However they are worded, all statements below give machine-learned estimates of the named method's results, not calculations or measurements. Some random noise has been added.

At the estimated r2SCAN level, the best-site segregation energy (interface minus semiconductor interior) for one Mo atom in an interstitial position at the interface of Si(001) with an overlayer of amorphous Hf0.6Mg0.4O1.6 (remark: an idealized interface; a learned potential made the glass) is -0.2 eV.
For the C_Mo substitutional defect paired with one Bi atom in place of a host S atom at nearest-neighbour distance in monolayer MoS2, the neutral complex binding energy at the estimated HSE06 level of theory is about 1.5 eV.
The estimated r2SCAN number for the relaxed interfacial work of separation of aluminium diboride-type YB2(10-11) coated with RuAl(110), with H impurities at 7.4e14 cm⁻² at the boundary (remark: not checked against measurements) is about 2.2 J/m2.
The estimated HSE06 data give the binding energy (neutral pair relative to its separate neutral parts, positive if bound) for a single F atom replacing Si paired with a single Pd atom replacing Ge at nearest-neighbour distance in SiGe (F-43m) as about 2.24 eV.
Question: For Sn(100) on B-ended ScB2(11-21) (aluminium diboride structure) with C at 10.5 atoms per nm² trapped beneath the film (remark: not checked against measurements), what is the relaxed film-substrate work of separation in estimated r2SCAN? Answer: 0.5 J/m2.
